Properties predicted by machine learning for real and hypothetical materials:

With ML-r²SCAN, we obtain for monoclinic PtPd3Ge3 in No. 12 a predicted energy gap including spin-orbit interaction of 0.00 eV.
Calculations on CaCoGa5 in P4/mmm with ML-r²SCAN yield a transport spin polarization of 17 %.
Calculations on trigonal HfLiSe2 in No. 164 with ML-r2SCAN+rVV10 yield an inverse volume compressibility of 58 GPa.
Calculations on In5P3S3 in Pmm2 with ML-r2SCAN+rVV10 shifted to the HSE06 gap yield a direct absorption edge (α = 10 μm⁻¹) of 3.11 eV.
With ML-r2SCAN + SOC, we obtain for Si(NH3)2F4 in P21/c a SOC-induced spin-splitting parameter α (conduction band) of 0.0000 eV Å.
With ML-r2SCAN+rVV10, we obtain for InSe2 in Pccn a splitting of the top two valence bands of 0.002 eV.
Calculations on rhombohedral Au2RhIrLa6Cs in No. 160 with ML-r²SCAN yield a formation energy per atom including spin-orbit coupling of -0.59 eV atom⁻¹.
Calculations on Tl3Fe2Se4 in Pnma with ML-r2SCAN+rVV10 yield an effective hole mass along the crystallographic c axis of 5.1 mₑ.
With ML-r²SCAN, we obtain for orthorhombic ScLa6Ge5 in No. 65 an absorption cross section per unit volume of a small sphere in water from 700 to 1350 nm of 4.98 μm²/μm³.
Calculations on orthorhombic V2Zr3SeN in No. 63 with ML-r²SCAN (remark: probably metallic, and in good metals electrons carry most of the heat) yield a minimum lattice thermal conductivity of 1.15 W/(m·K).
With ML-r2SCAN+rVV10, we obtain for cubic Bi4Al3La3 in No. 220 a lowest plasmon energy of 13.1 eV.
With ML-r2SCAN+rVV10, we obtain for BaGaAlS4 in P4/nbm (at 300 K) a Cv-weighted anharmonic phonon linewidth as % of frequency of 1.52.
With ML-HSE06, we obtain for substitutional gallium on the vanadium site in orthorhombic Co3V2MgSb3 in No. 44 (remark: further charges may be stable) a (0/-1) level's depth below the conduction band minimum of 0.64 eV.
With ML-r²SCAN, we obtain for orthorhombic GaPtCa in No. 62 a D(EF) of 0.500 per eV per atom.
With ML-r2SCAN+rVV10, we obtain for Ba2In2Sb2C in P4/mmm a reflectivity at 650 nm of 44.3 %.
With ML-r2SCAN+rVV10, we obtain for trigonal ordered MoTe0.5SeS0.5 in No. 156 a volume of 20.9 Å³ per atom.